Estimates, from a fitted model

For each compound: ML-estimated bandgap [eV]; ML-estimated Debye temperature θ_D [K]
SrH4SO6: 7.6, 344
Ce2Pd3S3Se3Te4: 0.72, 203
Sr2Fe0.36Zn0.64TeO6: 3.2, 403
Au2O9Pr4: 2.1, 327
As4BeSiSnZn: 1.4, 355
BiKO3: 2.4, 276
CdSe0.3O0.7: 1.5, 224
Cd0.8In2.1Ag0.1SeTe3: 1.2, 166
CeOS2Sb [P4/nmm]: 0.9, 258
Fe0.09Ba0.91Sb2O4: 2.2, 225
CaFeSi2O5.52S0.48: 2.9, 525
Br4PdRb2: 1.8, 131
Mn3B1.4Sc0.6O6: 3.8, 513
CuP15: 1.3, 364
Al6PdS13Sn3: 2.0, 272
Al4As4CdS: 2.2, 330
AlO5SiY: 7.6, 666
Ba2HoNbO6: 3.8, 440
Pb0.67Sr0.33Se: 1.2, 194
Cd3In2Ga6Te15: 1.5, 183
Hf0.62Ti1.38O4: 3.4, 560
DyInO3: 3.7, 406
BaCuNdSe3: 1.9, 219
ZnS0.98Br0.02: 3.6, 335